Approximate values: calculated results with some random noise added.

Next is the junction between In0.0625Al0.3125Ga0.625Sb and gallium antimonide, strained to InAs (001), where approximate HSE06 + SOC puts the conduction band offset ΔE_c (positive if lower in In0.0625Al0.3125Ga0.625Sb) at about -0.1 eV.
Applied to a substitutional Bi impurity (Ge or Si site) at the Si0.5Ge0.5-on-Si(110) interface (impurity sheet density 1.19×10¹⁴ cm⁻²) (remark: the alloy is an ordered stand-in), approximate r2SCAN meta-GGA gives the interface segregation energy with respect to a bulk-like site in Si0.5Ge0.5 as 0.0 eV.
If you need the valence band offset ΔE_v (positive if lower in HfSe2) for the silicon(111) [Fd-3m]/hafnium diselenide (0001) [P-3m1] heterointerface, approximate r2SCAN+rVV10 with HSE06 band edges gives about -0.6 eV.
Note on the La-N pair (La_Hf–N_O) in orthorhombic HfO2 (Pca21): E_rel (lowest found at r = 4.47 Å, q = -2, zero at the nearest pair) with approximate r2SCAN meta-GGA is about -0.09 eV.
System: Au with Ba in solid solution (550 K); functional: approximate r2SCAN meta-GGA; Gibbs energy of GB segregation: -1.73 eV.
This section concerns the Sc-vacancy pair (Sc_Hf–V_O) in monoclinic HfO2 (P21/c), whose association energy (isolated defects minus complex) for Sc_Hf[-1] + V_O[+1] -> (Sc_Hf-V_O)[0] in approximate r2SCAN meta-GGA is 0.24 eV.
According to approximate r2SCAN+rVV10 with HSE06 band edges, the valence band offset ΔE_v (positive if lower in CaMg2Sb2) for the silicon(100) [Fd-3m]/CaMg2Sb2(0001) [P-3m1] heterointerface equals about -0.10 eV.
Next is Bi in place of As or P at the interface of In0.5Al0.5As on InP(001) (0.72×10¹⁴ per cm²), where approximate r2SCAN meta-GGA puts the interface segregation energy with respect to a bulk-like site in In0.5Al0.5As at about -0.2 eV.
Turning to substitutional C on the As or P site at the In0.5Ga0.5As/InP(001) heterointerface (impurity sheet density 0.72×10¹⁴ cm⁻²), the approximate r2SCAN meta-GGA interface segregation energy with respect to a bulk-like site in In0.5Ga0.5As amounts to about 0.06 eV.
The table lists the approximate HSE06 hybrid DFT (+1/0) thermodynamic transition level below the conduction band edge for the C-Co pair (C_Si–Co_i) in diamond cubic Si as about 0.33 eV.
What does approximate r2SCAN meta-GGA give for the valence band offset ΔE_v (positive if lower in InP) of the In0.5Ga0.5As-on-InP(001) heterointerface? 0.4 eV.
Using approximate r2SCAN meta-GGA, we find that the site energy when replacing a host atom in the third silicon atomic layer, with the main interface site taken as zero for Pb in place of Si at the interface of GaP on Si(001) (1.69×10¹⁴ per cm²) is 0.01 eV.
Our approximate r2SCAN meta-GGA estimate of the (0/-1) thermodynamic transition level above the valence band edge for the Mg-C pair (Mg_Si–C_i) in 4H-SiC (P63mc) (remark: Mg_Si–C_i can rearrange into a lower defect) is 1.39 eV.
Note that the approximate HSE06 hybrid DFT (0/-1) thermodynamic transition level below the conduction band edge for the Zn-vacancy pair (Zn_Cu–V_O) in cuprite Cu2O is 0.6 eV.
Next is the B-Mg pair (B_N–Mg_B) in h-BN (P63/mmc) (remark: B_N–Mg_B(-3) has rearranged away from the named sites; B_N–Mg_B(-3) may not be converged), where approximate PBE0 puts the (-1/-3) thermodynamic transition level above the valence band edge at about 5.90 eV.
